Every entry in this file is a machine-learned estimate of what the listed functional would return, not a calculated or measured result. Some random noise has been added.

Q: What is the ML-r2SCAN relaxed interfacial work of separation for Sn(100) bonded to VC(001) (rock salt structure) with 2.6 atoms of F per square nanometre in between (remark: not checked against measurements)? A: 0.2 J/m².
Question: For a single Si atom replacing Ge at the interface of HfRh on Ge(001) (remark: an idealized interface), what is the dopant segregation energy (positive if the dopant prefers the semiconductor interior to every interface site) in ML-r2SCAN? Answer: -0.1 eV.
The ML-r2SCAN data give the interfacial work of separation for Ti(0001) on ZnF2(100) (rutile structure) with P at a coverage of 0.80 ML where the two meet (remark: not checked against measurements) as 0.6 J/m².
Note on one Zn atom in place of a host Mg atom with a single S atom replacing O as its nearest neighbour in MgO: binding energy (neutral pair relative to its separate neutral parts, positive if bound) with ML-HSE06 is 0.7 eV.
For Ag(111) on Ta-ended TaN(10-11) (tungsten carbide structure) with 0.31 ML of S between them (remark: not checked against measurements), ML-r2SCAN gives the relaxed separation work (lower of the values for leaving the impurity on the film or on the substrate) as about 0.9 J/m2.
Question: For the vacancy-centred P3V cluster in germanium after capturing a single O interstitial (remark: all defects neutral), what is the incremental interstitial binding energy in ML-HSE06? Answer: 1.46 eV.
What does ML-HSE06 give for the pair dissociation energy (energy needed to split the neutral pair into isolated neutral defects) of the Zr interstitial and interstitial Cr side by side in Hf0.5Zr0.5O2 in hafnia's polar orthorhombic form, with Hf and Zr in alternate (001) planes? 0.5 eV.
As for Rh(111) in contact with LiNbO3(11-20) (lithium niobate structure) across an interface containing a sheet density of 1.2e15 N atoms per cm² (remark: not checked against measurements), the relaxed film-substrate work of separation with ML-r2SCAN comes out at about 0.05 J/m².
With exchange and correlation described by ML-r2SCAN, the work of separation (relaxed, with the impurity staying on whichever surface gives the lower energy) for an interface holding 11.7 atoms of H per square nanometre between RuAl(110) and WB(112) (α-MoB structure) (remark: not checked against measurements) is 2.2 J/m2.
Note that the ML-HSE06 association energy (energy released on pairing, with all species neutral) for a complex of an interstitial Pd atom and S at an interstitial site at nearest-neighbour separation in BN (F-43m) is 5.5 eV.
